SrCa2H6 (space group P4122)
functional: ML-DFT (r2SCAN)
elastic shear modulus: 29 GPa

Te₃₃.₄Mg₁₂.₄O₄.₃N₄₉.₉ glass
functional: ML-DFT (r2SCAN)
remark: a learned potential made the glass
static dielectric constant ε_0: 18

tetragonal ZnRuFeNb(112) surface (space group I4̄m2, No. 119)
functional: ML-DFT (r2SCAN)
specific surface energy: 2.2 J/m^2

tetragonal AlInNa₂Se₄ (space group I4̄, No. 82), Dy dopant on an Al site, at the defect's most favorable μ limit
functional: ML-r2SCAN+rVV10 with HSE06 band edges
remark: further charges may be stable
defect formation energy at mid-gap: 1.0 eV

orthorhombic Zn₂ErDyCs₂S₆ (space group Cmcm, No. 63), evaluated at temperature T = 300 K
functional: ML-r2SCAN+rVV10
isotopically pure κ_ph: 1.9 W/m-K

rhombohedral HfSr₄K₃AsO₁₀ (space group R3, No. 146)
functional: ML-DFT (r2SCAN)
r2SCAN electronic dielectric constant: 3.3

orthorhombic NbLaSi₂ (space group Pmmm, No. 47)
functional: ML-DFT (r2SCAN)
predicted bandgap energy: 0.0 eV

ZrOS (110) (P2₁3) on CaZnF₄ (001) (I4₁/a)
functional: ML-r2SCAN+rVV10 with HSE06 band edges
ΔE_v (ZrOS relative to CaZnF₄): 3.9 eV

MnSb2Se4 (space group P21/m)
functional: ML-hybrid DFT (HSE06)
predicted bandgap energy: 1.1 eV

silicon-arsenic-tellurium glass (15 at.% Si, 7 at.% As and 78 at.% Te)
functional: an ML model of a learned potential
mass density (ρ): 5.1 g cm⁻³

CsLiHfTe3 (space group Pmn21)
functional: ML-DFT (r2SCAN)
bulk modulus K: 21 GPa

orthorhombic Zn₄Ag₂Mn (space group Cmmm, No. 65)
functional: ML-DFT (r2SCAN)
mean linear CTE at room temperature: 22 10⁻⁶/K

RhIn2Ga (space group P42/mnm), (100) surface
functional: ML-r2SCAN+rVV10
specific surface energy: 1.0 J/m^2

SrMnRhGe2 (space group I-4m2)
functional: ML-DFT (r2SCAN)
formation energy: -0.6 eV/atom

monoclinic silicon dioxide (SiO₂) (space group Cc, No. 9), As dopant on a Si site
functional: ML-hybrid DFT (HSE06)
remark: further charges may be stable
transition level ε(0/-1) measured from the VBM: 4.5 eV

tetragonal AlInP₂ (space group I4̄2d, No. 122), P antisite on the In site, at the defect's most favorable μ limit
functional: ML-r2SCAN+rVV10 with HSE06 band edges
remark: further charges may be stable
defect formation energy at mid-gap: 2.0 eV